Surrogate-model predictions (not simulated directly):

ML-r2SCAN shifted to the HSE06 gap run on KNaSiO3 (Cmce) finished: lowest photon energy with direct absorption coefficient α_dir ≥ 10 μm⁻¹ = 7.66 eV
ML-r2SCAN+rVV10 shifted to the HSE06 gap run on BaCaMgP2 (#36) finished: lowest photon energy with direct absorption coefficient α_dir ≥ 10 μm⁻¹ = 2.73 eV
ML-r2SCAN+rVV10 shifted to the HSE06 gap run on AgBiSnTe3 (#61) finished: lowest photon energy with direct absorption coefficient α_dir ≥ 10 μm⁻¹ = 1.35 eV
ML-r2SCAN shifted to the HSE06 gap run on Li2Pm2Ta6O19 (Cm) finished: lowest photon energy with direct absorption coefficient α_dir ≥ 10 μm⁻¹ = 5.27 eV
ML-r2SCAN+rVV10 shifted to the HSE06 gap run on Rb2YMg3GeP5 (#15) finished: lowest photon energy with direct absorption coefficient α_dir ≥ 10 μm⁻¹ = 2.42 eV
ML-r2SCAN+rVV10 shifted to the HSE06 gap run on In9H25NOPbSi2 (#2) finished: lowest photon energy with direct absorption coefficient α_dir ≥ 10 μm⁻¹ = 3.15 eV
ML-r2SCAN+rVV10 shifted to the HSE06 gap run on C14H22CoCl4O12 (#2) finished: lowest photon energy with direct absorption coefficient α_dir ≥ 10 μm⁻¹ = 5.64 eV
ML-r2SCAN shifted to the HSE06 gap run on Tl3La(PO4)2 (P-3m1) finished: lowest photon energy with direct absorption coefficient α_dir ≥ 10 μm⁻¹ = 5.03 eV
ML-r2SCAN shifted to the HSE06 gap run on Ba8Al6HgTe3Se15 (#63) finished: lowest photon energy with direct absorption coefficient α_dir ≥ 10 μm⁻¹ = 3.37 eV
ML-r2SCAN shifted to the HSE06 gap run on BiFe3O6 (#5) finished: lowest photon energy with direct absorption coefficient α_dir ≥ 10 μm⁻¹ = 3.58 eV
ML-r2SCAN+rVV10 shifted to the HSE06 gap run on Cs3Rb2LiHg3F12 (#15) finished: lowest photon energy with direct absorption coefficient α_dir ≥ 10 μm⁻¹ = 5.41 eV
ML-r2SCAN+rVV10 shifted to the HSE06 gap run on Rb4NaTl3Br8 (#166) finished: lowest photon energy with direct absorption coefficient α_dir ≥ 10 μm⁻¹ = 4.91 eV
ML-r2SCAN shifted to the HSE06 gap run on Ga3Sb2As (Cmc21) finished: lowest photon energy with direct absorption coefficient α_dir ≥ 10 μm⁻¹ = 2.10 eV
ML-r2SCAN shifted to the HSE06 gap + SOC run on Cs2SeI6 (#128) finished: lowest photon energy with direct absorption coefficient α_dir ≥ 10 μm⁻¹ = 1.87 eV
ML-r2SCAN shifted to the HSE06 gap run on columbite cadmium metaniobate finished: lowest photon energy with direct absorption coefficient α_dir ≥ 10 μm⁻¹ = 5.12 eV
ML-r2SCAN+U shifted to the HSE06 gap run on Sr2CrZnO6 (Fm-3m) finished: lowest photon energy with direct absorption coefficient α_dir ≥ 10 μm⁻¹ = 2.02 eV
ML-r2SCAN shifted to the HSE06 gap run on Ba2LiTaAgIO9 (P1) finished: lowest photon energy with direct absorption coefficient α_dir ≥ 10 μm⁻¹ = 4.97 eV
ML-r2SCAN shifted to the HSE06 gap run on LiAlSnO4 (#62) finished: lowest photon energy with direct absorption coefficient α_dir ≥ 10 μm⁻¹ = 5.93 eV
ML-r2SCAN+rVV10 shifted to the HSE06 gap run on RuIrTaSe6 (P-1) finished: lowest photon energy with direct absorption coefficient α_dir ≥ 10 μm⁻¹ = 1.37 eV
ML-r2SCAN+rVV10 shifted to the HSE06 gap run on Sr2BeHfSe5 (#36) finished: lowest photon energy with direct absorption coefficient α_dir ≥ 10 μm⁻¹ = 2.94 eV
ML-r2SCAN+U shifted to the HSE06 gap run on Ni2OF3 (Imma) finished: lowest photon energy with direct absorption coefficient α_dir ≥ 10 μm⁻¹ = 2.89 eV
ML-r2SCAN+rVV10 shifted to the HSE06 gap run on Sr2ScLuTe5 (Cmc21) finished: lowest photon energy with direct absorption coefficient α_dir ≥ 10 μm⁻¹ = 2.61 eV
ML-r2SCAN+rVV10 shifted to the HSE06 gap run on Mg2(BO3)(OH) (#62) finished: lowest photon energy with direct absorption coefficient α_dir ≥ 10 μm⁻¹ = 8.17 eV
ML-r2SCAN+rVV10 shifted to the HSE06 gap run on Ca4SiTe6 (#9) finished: lowest photon energy with direct absorption coefficient α_dir ≥ 10 μm⁻¹ = 2.70 eV